ML-r2SCAN+rVV10 gives a film of orthorhombic IrSi (011) on tetragonal HfO₂ (001) (remark: this method failed a lab check) a work of interfacial separation of 1.33 J m-2.
ML-r2SCAN+rVV10 predicts that a film of orthorhombic Ru₂Si (010) on orthorhombic PdGe (011) (remark: this method failed a lab check) has a work of interfacial separation of 2.87 J m-2.
ML-r2SCAN+rVV10 predicts that a film of half-Heusler NbFeSb (110) on cubic SrF₂ (110) (remark: this method failed a lab check) has a work of interfacial separation of 0.86 J m-2.
ML-r2SCAN+rVV10 predicts that a film of body-centered tetragonal In (110) on cubic TiN (100), fit 2 (remark: this method failed a lab check) has a work of interfacial separation of 0.91 J m-2.